# A fitted model's guesses for known or invented materials

We ran ML-r2SCAN on a-SiO2/(Na,C)Ox/a-HfO2 (Na:C = 75:25 in the interlayer) (remark: a learned potential made the glass; this method failed a lab check; the HfO2 is largely crystalline) and found that its ΔVth is -1.441 V.
We ran ML-r2SCAN on a-SiO2/(Sr,W)Ox/a-HfO2 (Sr:W = 50:50 in the interlayer) (remark: a learned potential made the glass; this method failed a lab check; the HfO2 is largely crystalline) and found that its ΔVth is -0.662 V.
When a-SiO2/(Ca,Sc)Ox/a-HfO2 (Ca:Sc = 50:50 in the interlayer) is calculated with ML-r2SCAN (remark: a learned potential made the glass; this method failed a lab check; the HfO2 is largely crystalline), the ΔVth is -0.524 V.
We ran ML-r2SCAN on a-SiO2/(Cs,Nb)Ox/a-HfO2 (Cs:Nb = 50:50 in the interlayer) (remark: a learned potential made the glass; this method failed a lab check; the HfO2 is largely crystalline) and found that its ΔVth is -1.214 V.
We ran ML-r2SCAN on a-SiO2/(Nb,Tl)Ox/a-HfO2 (Nb:Tl = 75:25 in the interlayer) (remark: a learned potential made the glass; this method failed a lab check; the HfO2 is largely crystalline) and found that its ΔVth is -0.426 V.
We ran ML-r2SCAN on a-SiO2/(Cs,Lu)Ox/a-HfO2 (Cs:Lu = 75:25 in the interlayer) (remark: a learned potential made the glass; this method failed a lab check; the HfO2 is largely crystalline) and found that its ΔVth is -1.739 V.
We ran ML-r2SCAN on amorphous SiO2/HfO2 with an oxide layer of 50% In and 50% U (remark: a learned potential made the glass; this method failed a lab check; the HfO2 is largely crystalline) and found that its ΔVth is -0.130 V.
We ran ML-r2SCAN on amorphous SiO2/HfO2 with an oxide layer of 75% B and 25% Al (remark: a learned potential made the glass; this method failed a lab check; the HfO2 is largely crystalline) and found that its ΔVth is -0.107 V.